Approximate values: calculated results with some random noise added.

Estimated energy relative to the main interface site (in place of Ga, in the seventh atomic layer of GaAs) for the Al-for-Ga or Al-for-In substitution at the heterointerface of In0.25Ga0.75As on (001)-oriented GaAs (1.56×10¹⁴ per cm²) (approximate r2SCAN meta-GGA): 0.1 eV.
In approximate r2SCAN meta-GGA, the energy relative to the main interface site (in place of N, in the second atomic layer of GaN) associated with substitutional Bi on the N site at the Al0.25Ga0.75N/GaN(0001) interface (2.85×10¹⁴ per cm²) is about 0.05 eV.
Turning to the Se-for-As or Se-for-P substitution at the heterointerface of In0.5Al0.5As on (001)-oriented InP (1.43×10¹⁴ per cm²), the approximate r2SCAN meta-GGA energy relative to the main interface site (in place of P, in the sixth atomic layer of InP) amounts to 0.1 eV.
In the case of As in place of N at the interface of AlN on GaN(0001) (2.85×10¹⁴ per cm²), the energy relative to the main interface site (in place of N, in the sixth atomic layer of GaN) from approximate r2SCAN meta-GGA is 0.0 eV.
For substitutional O on the P site at the In0.5Al0.5P/In0.5Ga0.5P(001) interface (1.55×10¹⁴ per cm²), we find the approximate r2SCAN meta-GGA energy relative to the main interface site (in place of P, in the second atomic layer of In0.5Al0.5P) to be about 0.0 eV.
Method: approximate HSE06 hybrid DFT; property: energy relative to the main interface site (in place of Si, in the second atomic layer of Si0.75Ge0.25); structure: a substitutional In impurity (Ge or Si site) at the Si0.75Ge0.25-on-Si(001) interface (1.69×10¹⁴ per cm²) (remark: the alloy is an ordered stand-in); value: about 0.0 eV.
For C in place of Ge or Si at the interface of Si on Si0.75Ge0.25(001) (1.66×10¹⁴ per cm²) (remark: the alloy is an ordered stand-in), the energy relative to the main interface site (in place of Si, in the first atomic layer of Si0.75Ge0.25) at the approximate r2SCAN meta-GGA level of theory is about 0.11 eV.
The approximate HSE06 hybrid DFT data give the energy relative to the main interface site (in place of Al, in the interior of AlN) for the Be-for-Al or Be-for-Ga substitution at the heterointerface of AlN on (0001)-oriented GaN (2.85×10¹⁴ per cm²) as about 0.02 eV.
With the approximate r2SCAN meta-GGA functional, the energy relative to the main interface site (in place of Si, in the second atomic layer of Si) for a substitutional Bi impurity (Ge or Si site) at the Si0.75Ge0.25-on-Si(110) interface (1.19×10¹⁴ per cm²) (remark: the alloy is an ordered stand-in) works out to about 0.03 eV.
We consider F as an interstitial at the interface of Si0.5Ge0.5 on Ge(001) (1.55×10¹⁴ per cm²) (remark: the alloy is an ordered stand-in), for which the approximate HSE06 hybrid DFT energy relative to the main interface site (as an interstitial, in the interior of Ge) is 0.3 eV.
The energy relative to the main interface site (as an interstitial, in the interior of InP) that approximate r2SCAN meta-GGA assigns to the fluorine interstitial at the interface between In0.5Al0.5As and the InP(001) substrate (1.43×10¹⁴ per cm²) is about 0.55 eV.
Applied to the Cd-for-Al or Cd-for-Ga substitution at the heterointerface of AlN on (0001)-oriented GaN (2.85×10¹⁴ per cm²), approximate HSE06 hybrid DFT gives the energy relative to the main interface site (in place of Ga, in the first atomic layer of GaN) as 0.0 eV.
Turning to Be in place of Al or Ga at the interface of Al0.5Ga0.5As on GaAs(001) (1.56×10¹⁴ per cm²), the approximate HSE06 hybrid DFT energy relative to the main interface site (in place of Al, in the interior of Al0.5Ga0.5As) amounts to 0.11 eV.
Approximate r2SCAN meta-GGA puts the energy relative to the main interface site (in place of Ge, in the first atomic layer of Si0.5Ge0.5) for S in place of Ge or Si at the interface of Si0.5Ge0.5 on Si(110) (1.19×10¹⁴ per cm²) (remark: the alloy is an ordered stand-in) at about 0.00 eV.
We consider the B-for-Ga or B-for-In substitution at the heterointerface of In0.5Ga0.5P on (001)-oriented GaAs (1.56×10¹⁴ per cm²), for which the approximate HSE06 hybrid DFT energy relative to the main interface site (in place of Ga, in the interior of In0.5Ga0.5P) is about 0.06 eV.
